Surrogate-model predictions

{"formula": "Pm-3m ThRh3(111) on P-3m1 CaMg2As2(0001)", "xc": "ML-r2SCAN+rVV10", "remark": "this method failed a lab check: work of separation", "W_sep [J/m2]": 1.76}
{"formula": "Mo₃Te₄(011̄2) (R3̄)/V(111) (Im3̄m) interface", "xc": "ML-r2SCAN+rVV10", "W_sep [J/m2]": 2.73}
{"formula": "ThNi₂(0001) (P6/mmm)/Hf(0001) (P6₃/mmc) interface", "xc": "ML-r2SCAN+rVV10", "W_sep [J/m2]": 4.83}
{"formula": "P63/mmc TiSe(10-10) on P-3m1 Sm2O2Se(01-11)", "xc": "ML-r2SCAN+rVV10", "remark": "this method failed a lab check: work of separation", "W_sep [J/m2]": 0.74}
{"formula": "Cr₅B₃(112) (I4/mcm)/Pm(0001) (P6₃/mmc) interface", "xc": "ML-r2SCAN+rVV10", "W_sep [J/m2]": 3.67}
{"formula": "Li₃Sb(111) (Fm3̄m)/Al₂O₃(011̄2) (R3̄c) interface", "xc": "ML-r2SCAN+rVV10", "W_sep [J/m2]": 1.07}
{"formula": "Ti₂GaN(0001) (P6₃/mmc)/NiTiO₃(0001) (R3̄) interface", "xc": "ML-r2SCAN+rVV10", "remark": "this method failed a lab check: work of separation", "W_sep [J/m2]": 3.97}
{"formula": "P63/mmc CuS(0001) on R-3m RbLuO2(0001)", "xc": "ML-r2SCAN+rVV10", "remark": "this method failed a lab check: work of separation", "W_sep [J/m2]": 0.75}
{"formula": "NiB(010) (Cmcm)/Mo(100) (Im3̄m) interface", "xc": "ML-r2SCAN+rVV10", "W_sep [J/m2]": 3.95}
{"formula": "R-3m B13C2(01-12) on Pm-3m LaZn(110)", "xc": "ML-r2SCAN+rVV10", "W_sep [J/m2]": 3.5}
{"formula": "MnPd(001) (P4/mmm)/Pt₂Te₃(0001) (R3̄m) interface", "xc": "ML-r2SCAN+rVV10", "W_sep [J/m2]": 1.67}
{"formula": "Nb₃Se₄(101̄0) (P6₃/m)/Co(101̄0) (P6₃/mmc) interface", "xc": "ML-r2SCAN+rVV10", "W_sep [J/m2]": 1.71}